Rh3Sc3Ge2P [P-62m, No. 189]; ML-r²SCAN; reflection dip wavelength λ_dip 557 nm
LaCoP [P-6m2]; ML-r²SCAN; reflection dip wavelength λ_dip 479 nm
Cd3Ta2Ge6As11 [Cmmm, No. 65]; ML-r²SCAN; reflection dip wavelength λ_dip 521 nm
In9Cu2Y3 [Immm, No. 71]; ML-r²SCAN; reflection dip wavelength λ_dip 532 nm
ThCu3Ir2Ca2 [Cm, No. 8]; ML-r²SCAN; reflection dip wavelength λ_dip 556 nm
Mn2Pt5In [Pbam]; ML-r²SCAN; reflection dip wavelength λ_dip 562 nm
Sn3Pd4SrBa2 [P-4m2, No. 115]; ML-r²SCAN; reflection dip wavelength λ_dip 467 nm
ZnNi6Ti [P4/mmm, No. 123]; ML-r²SCAN; reflection dip wavelength λ_dip 493 nm
Fe7Sb [Fm-3m, No. 225]; ML-r²SCAN; reflection dip wavelength λ_dip 438 nm
Zn5Sn4Cu [P4/mmm, No. 123]; ML-r²SCAN; reflection dip wavelength λ_dip 507 nm
AlZrNi4La2 [P4/mmm, No. 123]; ML-r²SCAN; reflection dip wavelength λ_dip 559 nm
La3Pt4Ga4 [Immm]; ML-r²SCAN; reflection dip wavelength λ_dip 480 nm
Li21Ca6Sc2SnO10 [P-6]; ML-r²SCAN; reflection dip wavelength λ_dip 458 nm
CrNi8S8 [Fm-3m, No. 225]; ML-r²SCAN; reflection dip wavelength λ_dip 571 nm
Co3Ge2Sb [P6/mmm, No. 191]; ML-r²SCAN; reflection dip wavelength λ_dip 434 nm
Sc4Ni4Te [P4/nmm]; ML-r²SCAN; reflection dip wavelength λ_dip 508 nm
AgAu4Sb [F-43m, No. 216]; ML-r²SCAN; reflection dip wavelength λ_dip 503 nm
SnPt2Sr2 [R-3, No. 148]; ML-r²SCAN; reflection dip wavelength λ_dip 453 nm
MgScSeAg [F-43m, No. 216]; ML-r²SCAN; reflection dip wavelength λ_dip 479 nm
PdTi2YSr2N3 [P4/mmm, No. 123]; ML-r²SCAN; reflection dip wavelength λ_dip 492 nm
Ta5Nb5Ni12Mo18 [Amm2]; ML-r²SCAN; reflection dip wavelength λ_dip 454 nm
LaNiSi3 [R3]; ML-r²SCAN; reflection dip wavelength λ_dip 523 nm
Sc5SbTe4 [R-3m, No. 166]; ML-r²SCAN; reflection dip wavelength λ_dip 574 nm
Ba3Sr6La3Co5Ni5Rh2 [P4/mmm]; ML-r²SCAN; reflection dip wavelength λ_dip 522 nm
Mg6PdSn [P4/mmm]; ML-r²SCAN; reflection dip wavelength λ_dip 543 nm
Pd2RhCa4 [C2/m, No. 12]; ML-r²SCAN; reflection dip wavelength λ_dip 440 nm
CaSc3In4 [P4/mmm]; ML-r²SCAN; reflection dip wavelength λ_dip 568 nm
Te3Sn4 [R-3m, No. 166]; ML-r²SCAN; reflection dip wavelength λ_dip 539 nm
CaRh6GeSn3 [P-6m2]; ML-r²SCAN; reflection dip wavelength λ_dip 521 nm
Au4Ru4Ag4Ga9La6 [Immm, No. 71]; ML-r²SCAN; reflection dip wavelength λ_dip 503 nm
NbMoB2 [Amm2]; ML-r²SCAN; reflection dip wavelength λ_dip 450 nm
Cr7Ti2GeN [Fd-3m, No. 227]; ML-r²SCAN; reflection dip wavelength λ_dip 464 nm